Estimates for ideal, clean interfaces

Compound; Theory; Remark; Result
LiZn(110) on top of Hf(10-10); ML-estimated r2SCAN+rVV10; -; interface separation energy 2.53 J/m2
SrTl(110) on top of CuAlS2(101); ML-estimated r2SCAN+rVV10; this method failed a lab check: work of separation; interface separation energy 1.25 J/m2
Pd20Te7(01-12) on top of IrGe4(10-10); ML-estimated r2SCAN+rVV10; -; interface separation energy 2.47 J/m2
Fm-3m Ir2P(110) on Ia-3 Pr2O3(110); ML-estimated r2SCAN+rVV10; this method failed a lab check: work of separation; interface separation energy 2 J/m2
TiN(001) on TiSi(110) (FeB structure); ML-estimated r2SCAN+rVV10; this method has passed no lab check, and failed one on pairs that react; work of interfacial separation per unit area 1.78 J/m2
HgIn(01-12) on top of TiW(100) [bcc (100)]; ML-estimated r2SCAN+rVV10; -; interface separation energy 2.56 J/m2
Ru5Si3(110) on top of YScO3(100); ML-estimated r2SCAN+rVV10; this method failed a lab check: work of separation; interface separation energy 1.64 J/m2
Mo-terminated Mo3Si(001) (A15 type) with an Ag(001) overlayer; ML-estimated r2SCAN+rVV10; this method has passed no lab check, and failed one on pairs that react; work of interfacial separation per unit area 2.41 J/m2
P63/mmc C(0001) on C2/m TaSb2(10-1); ML-estimated r2SCAN+rVV10; -; interface separation energy 0.33 J/m2
Th(111) on top of AgScO2(11-20); ML-estimated r2SCAN+rVV10; this method failed a lab check: work of separation; interface separation energy 3.1 J/m2
KI(110) on top of ZnCN2(110); ML-estimated r2SCAN+rVV10; -; interface separation energy 0.39 J/m2
cubic TaN(100) on top of Ba2SnO4(001); ML-estimated r2SCAN+rVV10; this method failed a lab check: work of separation; interface separation energy 0.81 J/m2
I4/mcm Mo5Si3(110) on Pnnm FeP2(010); ML-estimated r2SCAN+rVV10; this method failed a lab check: work of separation; interface separation energy 3.34 J/m2
Fm-3m La(100) on Pm-3m Sr3SnO(100); ML-estimated r2SCAN+rVV10; -; interface separation energy 1.69 J/m2
TaSe3(001) on top of MgTe2(110); ML-estimated r2SCAN+rVV10; this method failed a lab check: work of separation; interface separation energy 0.39 J/m2
Sb2S3(100) on top of YCrO3(001); ML-estimated r2SCAN+rVV10; -; interface separation energy 0.76 J/m2
FePt(001) on top of Nb3S4(10-10); ML-estimated r2SCAN+rVV10; -; interface separation energy 2.6 J/m2
CoSi2(110) on top of PaN(100); ML-estimated r2SCAN+rVV10; -; interface separation energy 2.79 J/m2
La(001) on La-ended La2SiO5(010) (X1 oxyorthosilicate structure); ML-estimated r2SCAN+rVV10; this method failed a lab check: a work of adhesion's change between two substrates; work of interfacial separation per unit area 1.31 J/m2
Fm-3m CsH(100) on Fm-3m BaO(100); ML-estimated r2SCAN+rVV10; -; interface separation energy 0.24 J/m2
I41md NbAs(103) on Fm-3m LaTe(100); ML-estimated r2SCAN+rVV10; -; interface separation energy 1.57 J/m2
Ti2N(110) on top of ZrRh3(110); ML-estimated r2SCAN+rVV10; -; interface separation energy 5.43 J/m2
Ti(0001) on top of TaSi2(10-11); ML-estimated r2SCAN+rVV10; -; interface separation energy 4.57 J/m2
Pm-3m FeRh(100) on Fm-3m TbAs(100); ML-estimated r2SCAN+rVV10; -; interface separation energy 3.12 J/m2